- orthorhombic barium bromate (space group Fdd2), (113) surface: ML-DFT (r2SCAN) VBM depth below vacuum 7.1 eV
- La2ZnYSe5 (space group Cmc21): ML-DFT (r2SCAN) estimated bandgap 0.0 eV
- hexagonal trigermanium tetranitride (space group P6_3/m): ML-DFT (r2SCAN) electronic contribution to the dielectric constant 4.7
- BaV4O8 (space group C2/m), (112) surface: ML-r2SCAN+U+rVV10 VBM depth below vacuum 4.6 eV
- monoclinic RaGa2Ge13PdO32 (space group P2_1), potassium-on-radium substitution (K_{Ra}): ML-DD-RSH-CAM (remark: further charges may be stable) transition level ε(0/1+) measured from the VBM 1.0 eV
- tetragonal HfNbSi (space group P4_122): ML-DFT (r2SCAN) estimated bandgap 0.0 eV
- amorphous Hf29Te22Se49: ML-r2SCAN with HSE06's shift (remark: a learned potential made the glass; this method failed a lab check) estimated optical gap E_opt from Tauc extrapolation 1.7 eV
- AuGa/ZnS(001) metal-semiconductor junction: ML-DFT (r2SCAN) interfacial energy 0.7 J m-2
- LaSrPd4 (space group Pmm2): ML-DFT (r2SCAN) compression modulus 90 GPa
- rhombohedral CdIn4As4S (space group R3m), magnesium-on-indium substitution (Mg_{In}): ML-DD-RSH-CAM (remark: further charges may be stable) transition level ε(0/1+) measured from the VBM 0.0 eV
- amorphous As23Sb31Se40Te6: an ML model of a learned potential ρ_mass 5.1 g/cc
- Zn7Cu4W3O15 (space group Pnma): ML-DFT (r2SCAN) electron effective mass m* 0.8 m_e
- melt-quenched amorphous S50Se12Si12Te26: ML-DFT (r2SCAN) (remark: a learned potential made the glass) static dielectric constant 12
- melt-quenched amorphous Ge10S46Se44: ML-r2SCAN with HSE06's shift (remark: a learned potential made the glass; this method failed a lab check) estimated optical gap E_opt from Tauc extrapolation 1.9 eV
- rhombohedral Li3Ti4Pd4Ca3Sn (space group R3m): ML-r2SCAN+rVV10 E_form -0.4 eV atom⁻¹
- K3NaP2O7 (space group C2221): ML-DFT (r2SCAN) electronic contribution to the dielectric constant 2.3